Estimates, from a fitted model

# ML-estimated lattice thermal conductivity [W/(m K)]; ML-estimated atomic volume [Å³]; ML-estimated Debye temperature θ_D [K]; ML-estimated modulus of rigidity [gigapascals]; ML-estimated bulk modulus [GPa]
cubic RhSb<sub>2</sub>La (Im-3, No. 204) = 2.33, 24.6, 250, 38.2, 90
ZrHfGe = 13.8, 19.53, 330, 79, 128
Cs<sub>2</sub>Cu<sub>2</sub>SrSe<sub>4</sub> = 0.84, 28.9, 170, 13.4, 26.9
Li<sub>2</sub>Mg<sub>5</sub>Si<sub>3</sub>Sn<sub>2</sub>S<sub>16</sub> = 2.26, 20.9, 330, 23.1, 45.6
Ge<sub>0.05</sub>Pb<sub>0.95</sub>Se<sub>0.9</sub>S<sub>0.1</sub> = 1.12, 28.2, 170, 25.5, 51
MgSnAs2 = 8.7, 27.1, 270, 23.6, 54
Ag<sub>2</sub>In<sub>2</sub>Te<sub>3</sub>O = 0.499, 26.9, 150, 13.2, 35.6
Cu<sub>0.01</sub>Bi<sub>2</sub>S<sub>1.5</sub>Te<sub>0.5</sub>Se = 0.79, 28.1, 180, 19.8, 41.3
NdAgNi = 2.49, 20.0, 210, 23.5, 77
cubic PtCoSb (F-43m, No. 216) = 4.11, 16.50, 250, 46.5, 166
cubic NbAlRh<sub>2</sub> (Fm-3m, No. 225) = 6.8, 14.70, 330, 85, 219
Tb0.8Al0.2RhIn5 = 2.38, 22.3, 240, 39.9, 79
EuHoAgAs<sub>2</sub> = 1.63, 24.0, 230, 36.6, 59
Ce<sub>2</sub>Ge<sub>14</sub>Rh<sub>15</sub> = 3.75, 15.57, 370, 80, 168
Nb<sub>0.85</sub>Co<sub>0.9</sub>SbRh<sub>0.1</sub> = 3.70, 17.70, 360, 72, 149
Nb<sub>0.85</sub>CoSb<sub>0.3</sub>P<sub>0.7</sub> = 7.0, 14.29, 440, 101, 188